formula	symmetry	system	method	remark	result
Nb11WB12	Amm2	neutral V_B center, B-rich chemical potentials	ML-r²SCAN	-	energy of formation 1.91 eV
nickel(II) selenate	Pnma	(021) face	ML-r2SCAN+U	-	IP 8.16 eV
calcium monoselenide	Pnma	H_i center, Δμ at the growth limit of lowest defect ΔHf	ML-r2SCAN+rVV10 with HSE06 band edges	further charges may be stable	formation energy for EF in the middle of the band gap 1.98 eV
Si0.25Ge0.75/Si0.5Ge0.40625Sn0.09375 on Si(001)	-	-	ML-HSE06 + SOC	this method failed a lab check	valence-band edge of Si0.25Ge0.75 above that of Si0.5Ge0.40625Sn0.09375 0.04 eV
rubidium perchlorate	Aem2	-	ML-r²SCAN	-	hole mass 12.4 m₀
amorphous Y0.8Zr0.2O1.6 on InP	-	-	ML-r2SCAN with hybrid band edges	a learned potential made the glass; this method failed a lab check	conduction-band edge of Y0.8Zr0.2O1.6 above that of InP 2.42 eV
Ti7FeCo4Ni12	Fmm2	(101) face	ML-r²SCAN	-	work function Φ 4.32 eV
SrTa2N4	Pnma	-	ML-r²SCAN	-	low-frequency dielectric constant 98
monolayer PdSe2 on Os(10-10)	-	-	ML-r2SCAN+rVV10 with HSE06 band edges	this method failed a lab check	n-type Schottky barrier height 1.18 eV
La5Rh2Ge	I4/mcm	-	ML-r²SCAN	-	estimated band gap 0.00 eV
CoGePt2O6	Cmmm	-	ML-HSE06	-	high-frequency relative permittivity 6.50
Fe23O25	P-1	-	ML-r2SCAN+U	-	hole mass 22.4 m₀
B1 TbTe (100)/zircon-type HfSiO4 (100) contact	-	-	ML-r2SCAN+rVV10 with HSE06 band edges	this method failed a lab check; 4f levels left out	n-type Schottky barrier height 1.61 eV
Tc3Ge	P63/mmc	-	ML-r²SCAN	-	modulus of elasticity in shear 72 GPa
nickel monotelluride	P213	-	ML-r2SCAN, quasi-harmonic to first order	-	average linear CTE at 300 K (r2SCAN) 14.9 ×10⁻⁶ K⁻¹
two-layer Sb2Se3 slab	-	-	ML-r2SCAN+rVV10	this method failed a lab check	work of adhesion 0.302 J m⁻²